ML estimates for materials that may not exist (not first-principles results)

We ran ML-r²SCAN+rVV10 with HSE06 band edges on Fm-3m NaCl(100) on I-42d AgGaTe2(101) and found that its VBO (NaCl relative to AgGaTe2) is -2.82 eV.
When a neutral V_O center in PbHgTi2O6 [R3] (O-rich limit) is calculated with ML-r²SCAN, the E_form is 2.96 eV.
We ran ML-r²SCAN+rVV10 on Rb3NbRh2F14 [P21/c] and found that its ΔH_f is -2.76 eV per atom.
When TlMgPuCl6 [P-31c] is calculated with ML-r²SCAN+U, the estimated energy gap is 2.00 eV.
We ran ML-r²SCAN+rVV10 on Zr(HAsO4)2·H2O [P21/c] and found that its ΔH_f is -1.70 eV per atom.
We ran ML-r²SCAN on DyCuSn (11-20) [P63mc] and found that its surface formation energy is 1.36 J m⁻².
When LiTaN2 [Pna21] is calculated with ML-r²SCAN, the electron effective mass m* is 1.12 m_e.
When BL Cr3Te4 is calculated with ML-r²SCAN+rVV10 (remark: this method failed a lab check), the work of adhesion is 0.390 J m⁻².
When Cu2MgO4 [P2/m] is calculated with ML-r²SCAN+U, the hole eff. mass is 2.60 m_e.
We ran ML-HSE06 on a Mn_In center in ordered In0.5Al0.5N [I-42d] (remark: further charges may be stable) and found that its trap level E_t − E_v (-1/0) is 1.58 eV.
When SnWO4 [P-1] is calculated with ML-r²SCAN, the optical dielectric constant calculated with r2SCAN is 5.48.
When TiC on AlSb(001) is calculated with ML-r²SCAN, the energy per unit interface area is 1.18 J m⁻².
We ran ML-HSE06+SOC on the Al0.125Ga0.875As/Ge0.96875Sn0.03125 heterojunction, (001) orientation, at the in-plane lattice constant of Al0.9375Ga0.0625As (remark: this method failed a lab check) and found that its CBO (Ge0.96875Sn0.03125 relative to Al0.125Ga0.875As) is -0.10 eV.
When CuNiSeS (0001) [R3m] is calculated with an ML model of the study of adsorption in HSE06+D4 (starting from r²SCAN's structures), the ΔE_ads(CO) at the HSE06-D4 level is -0.68 eV.
When glassy Si0.44Mg0.31B0.25O0.69N0.59 is calculated with ML-r²SCAN with HSE06's shift (remark: a learned potential made the glass; this method failed a lab check), the estimated Tauc band gap is 5.11 eV.
When Hf3Cu4V4 (110) [P-43m] is calculated with ML-r²SCAN, the surface formation energy is 2.13 J m⁻².
When the β-Al0.75In0.5Ga0.75O3/β-Al1.5In0.5O3 heterojunction, (010) orientation, at the in-plane lattice constant of β-Al0.5In0.5GaO3 is calculated with an ML model of a dielectric-dependent hybrid+SOC (remark: this method failed a lab check), the CBO (β-Al1.5In0.5O3 relative to β-Al0.75In0.5Ga0.75O3) is 0.79 eV.
We ran ML-r²SCAN+rVV10 with HSE06 band edges on tetragonal FePd(001) on top of cubic CaO(100) (remark: this method failed a lab check) and found that its Schottky barrier height for electrons is 1.87 eV.
We ran ML-r²SCAN+rVV10 on the (101) surface of GdZnSbO [P4/nmm] and found that its surface formation energy is 0.88 J m⁻².
We ran ML-r²SCAN on PtGa2 on GaN(10-10) and found that its energy per unit interface area is 1.44 J m⁻².
We ran ML-HSE06 on PbCH5SBr3 [Pm] and found that its estimated energy gap is 2.35 eV.
We ran ML-r²SCAN on CaVCu2Ag3OF13 [P1] and found that its ΔH_f is -2.21 eV per atom.
When amorphous SiO2/HfO2 with an oxide layer of 50% U and 50% Tl is calculated with ML-r²SCAN (remark: a learned potential made the glass; this method failed a lab check; the HfO2 is largely crystalline), the ΔV_T is -0.582 V.
We ran ML-r²SCAN on a single Fe ↔ Pd site swap in FeNiPd14 [P3112] (charge: 0) and found that its total energy change on exchanging the positions of two nearby atoms is 0.08 eV.
We ran ML-HSE06 on Ca2InGeP (102) [P21/m] (from the bulk band edges) and found that its valence band maximum below the vacuum level is 3.46 eV.
We ran ML-r²SCAN+U on CsCo7Ir3Se2O20 [P-1] and found that its hole eff. mass is 5.8 m_e.
We ran ML-r²SCAN+rVV10 with HSE06 band edges on Im-3m Nb(110) on R-3m KNdS2(10-14) (remark: this method failed a lab check; 4f levels left out) and found that its Schottky barrier height for electrons is 0.30 eV.
When glassy SiO2–TiO2–Sc2O3 (62 mol% SiO2, 29.3 mol% TiO2, 8.7 mol% Sc2O3) is calculated with ML-r²SCAN (remark: a learned potential made the glass), the formation energy E_f is -3.05 eV per atom.
When a S_Sb center in Na2CuSbS4 [I-42m] (under the most favorable growth conditions for the defect) is calculated with ML-r²SCAN+rVV10 with HSE06 band edges (remark: further charges may be stable), the defect formation energy E^f for a mid-gap Fermi level is 1.65 eV.
When NiSi2 on Cd2SeTe(001) is calculated with ML-r²SCAN, the energy per unit interface area is 0.99 J m⁻².
When NaCoPaO4 [Imma] is calculated with ML-r²SCAN+U (remark: without LO-TO splitting), the maximum zone-center phonon frequency (no LO-TO splitting) is 677 cm-1.
We ran ML-HSE06 on the (001) surface of LaCrO3 [Pnma] (from the bulk band edges) and found that its valence band maximum below the vacuum level is 5.95 eV.